Approximate values from a learned model for materials that may not exist (not first-principles results).

Formula & Space group & Method & Estimated VBM–CBM gap [eV] \\
\hline
rhombohedral PbNi(CO3)2 & R-3, #148 & ML-r²SCAN & 3.08 \\
trigonal Sr3CdO4 & P-3m1, #164 & ML-r²SCAN & 2.47 \\